Estimated by a model fitted to DFT

Compound  Theory  Remark  Work of separation [J/m2]
film of Pb₂ZrTiO₆(110) [perovskite (100)] on Th₃N₄(0001)  ML-estimated r2SCAN+rVV10  -  1.7
film of NbPd₃(101) on LaMg₃(111)  ML-estimated r2SCAN+rVV10  -  3.5
film of In(001) on CdTe(110)  ML-estimated r2SCAN+rVV10  this method failed a lab check: work of separation  0.5
Fm-3m Cu(100) on P42/mnm TiO2(100)  ML-estimated r2SCAN+rVV10  this method failed a lab check: work of separation  1
film of Ti₅Si₃(0001) on Bi₂Ir₂O₇(111)  ML-estimated r2SCAN+rVV10  -  4.3
film of TaN(11-20) [P-6m2] on DyH₂(110)  ML-estimated r2SCAN+rVV10  -  2.8
film of TaTe₂(20-1) on Cs₂TeBr₆(111)  ML-estimated r2SCAN+rVV10  this method failed a lab check: work of separation  0.2
film of Mg₄Nb₂O₉(0001) on AlSb(111)B  ML-estimated r2SCAN+rVV10  -  1.4
film of W₂C(010) on MoP(10-10)  ML-estimated r2SCAN+rVV10  -  4.1
film of AuSn(10-11) on CaO(100)  ML-estimated r2SCAN+rVV10  this method failed a lab check: work of separation  0.8
P63/mmc Cd(0001) on R-3m CsICl2(01-12)  ML-estimated r2SCAN+rVV10  this method failed a lab check: work of separation  0.3
film of AlP(111)A on MgTe(10-10)  ML-estimated r2SCAN+rVV10  -  0.6
Li(110)/rhombohedral MoB2-structured MoB₂(10−14) stack  ML-estimated r2SCAN+rVV10  this method has passed no lab check, and failed one on pairs that react  2.5
film of NbTe₂(10-1) on ZrSiS(001)  ML-estimated r2SCAN+rVV10  -  0.4
film of VTc(110) on Sc₃InN(110)  ML-estimated r2SCAN+rVV10  -  2.7
P63mc Ru7B3(11-20) on F-43m CdTe(110)  ML-estimated r2SCAN+rVV10  this method failed a lab check: work of separation  1.9
Ag(111)/zircon-structured HfSiO₄(101) stack  ML-estimated r2SCAN+rVV10  this method failed a lab check: a work of adhesion's change between two substrates  0.9
film of IrGe₄(0001) on NiSi(011)  ML-estimated r2SCAN+rVV10  -  2.9
film of WB₂(0001) on ScAl₃(111)  ML-estimated r2SCAN+rVV10  -  4.8
film of LaGa₂(10-11) on ScSi(010)  ML-estimated r2SCAN+rVV10  -  1.9
film of Bi(01-12) on Ir(110)  ML-estimated r2SCAN+rVV10  -  2.9
film of CoSn(0001) on BeSe(110)  ML-estimated r2SCAN+rVV10  this method failed a lab check: work of separation  1.1
film of Nb(110) on CuGaS₂(101)  ML-estimated r2SCAN+rVV10  this method failed a lab check: work of separation  2.7
film of RuB₂(001) on Ru(10-11)  ML-estimated r2SCAN+rVV10  -  4.4